Neural-network predictions for real and hypothetical materials

Within ML-r²SCAN+rVV10 with HSE06 band edges, the Sn_In defect in Ba₄In₂Te₂Se₅ (No. 127) (remark: further charges may be stable) is found to have a charge-state transition level (0/+) referenced to the VBM of 1.49 eV.
Within ML-r²SCANh, the mercury cadmium beryllium oxide HgCd₇Be₈O₁₆ (No. 2) is found to have a formation energy per atom of -1.96 eV atom⁻¹.
the cesium beryllium chromium sulfide CsBeCrS₃ (No. 63) was studied in ML-r²SCAN, where its incompressibility equals 42.5 GPa.
Ta₀.₄₁Zr₀.₃₈Ti₀.₂₁Ox glass was studied in ML-r²SCAN+rVV10 (remark: a learned potential made the glass), where its ρ equals 6.30 g/cc.